Estimated by a model fitted to DFT

crystal	theory	remark	work of interfacial separation [J m-2]
film of tetragonal diplatinum silicide (112) on tetragonal tantalum dioxide (100)	ML-r²SCAN+rVV10	-	1.07
film of cubic LaCd (100) on tetragonal scandium phosphate (110)	ML-r²SCAN+rVV10	this method failed a lab check: work of separation	1.18
film of cubic lithium zinc phosphide (110) on cubic sodium bromide (100)	ML-r²SCAN+rVV10	-	0.28
film of hexagonal tungsten carbide (10-10) on orthorhombic zinc orthostannate (010) [spinel (110)]	ML-r²SCAN+rVV10	this method failed a lab check: work of separation	2.29
film of cubic PdGa (100) on tetragonal zinc fluoride (100)	ML-r²SCAN+rVV10	this method failed a lab check: work of separation	0.6
Fddd Ag2SO4(011) on Pm-3m KTaO3(110)	ML-r²SCAN+rVV10	-	1.03
film of tetragonal CoPt (001) on orthorhombic barium carbonate (101)	ML-r²SCAN+rVV10	this method failed a lab check: work of separation	0.78
film of monoclinic bismuth diselenide (100) on cubic cadmium selenide (110)	ML-r²SCAN+rVV10	-	0.77